# ML estimates for materials that may not exist (not first-principles results)

Crystal, Method, Energy per unit interface area [J m-2]
Re–AlGaN2 (10-10) interface, ML-r2SCAN meta-GGA, 2.69
Zr2Ga–AlN (10-10) interface, ML-r2SCAN meta-GGA, 1.52
CoAl–GaAs (110) interface, ML-r2SCAN meta-GGA, 1.45
Tb–AlN (000-1) interface, ML-r2SCAN meta-GGA, 0.28
WIr3–CdZnTe2 (001) interface, ML-r2SCAN meta-GGA, 1.57
CoGa3 on Ge(110), ML-r2SCAN meta-GGA, 0.83
YNi on AlGaAs2(001), ML-r2SCAN meta-GGA, -1.13
YPd3 on CdTe(001), ML-r2SCAN meta-GGA, 0.25
Os–GaN (0001) interface, ML-r2SCAN meta-GGA, 2.80
LaIr5–InAlP2 (001) interface, ML-r2SCAN meta-GGA, -0.83
PdTe on ZnSe(110), ML-r2SCAN meta-GGA, 0.75
FeB4–AlN (0001) interface, ML-r2SCAN meta-GGA, 2.30